Machine-learning estimates, not calculations

{"compound": "MgO", "space_group": "Fm-3m", "system": "N on O's site next to Zn on Mg's site", "method": "surrogate DFT-HSE06", "association energy (Fermi level at the valence band maximum, energy released on pairing) [eV]": -0.05}
{"compound": "IGZO (InGaZnO₄)", "space_group": "P2/m", "system": "Hf–Nb complex (Hf_In–Nb_Ga), alloy in an ordered configuration", "method": "surrogate DFT-HSE06", "association energy (Hf_In[+] + Nb_Ga[2+] → (Hf_In–Nb_Ga)[3+], energy released on pairing) [eV]": -0.32}
{"compound": "gallium phosphide (GaP)", "system": "Be–F complex (Be_Ga–F_P)", "method": "ML-DFT-HSE06", "association energy (neutral pair from neutral constituents, energy released on pairing) [eV]": 2.05}
{"compound": "zinc oxide (ZnO)", "system": "Al–S complex (Al_Zn–S_O)", "method": "ML-estimated DFT-HSE06", "association energy (Fermi level at the conduction band minimum, energy released on pairing) [eV]": -0.33}
{"compound": "β-gallium oxide", "system": "Be–K complex (Beᵢ–Kᵢ)", "method": "ML-estimated DFT-HSE06", "association energy (neutral pair from neutral constituents, energy released on pairing) [eV]": 0.27}
{"compound": "cubic diamond (carbon)", "system": "Si–C complex (Si_C–Cᵢ)", "method": "estimated DFT-HSE06", "association energy (Fermi level at the valence band maximum, energy released on pairing) [eV]": 1.29}
{"compound": "monoclinic ZrO2", "space_group": "P21/c", "system": "Ca on Zr's site next to interstitial Be", "method": "ML-predicted DFT-HSE06", "association energy (Ca_Zr[0] + Beᵢ[2+] → (Ca_Zr–Beᵢ)[2+], energy released on pairing) [eV]": 0.41}
{"compound": "gallium nitride (GaN)", "system": "Hf–Mn complex (Hf_Ga–Mn_Ga)", "method": "surrogate DFT-HSE06", "association energy (Hf_Ga[+] + Mn_Ga[-] → (Hf_Ga–Mn_Ga)[0], energy released on pairing) [eV]": 0.62}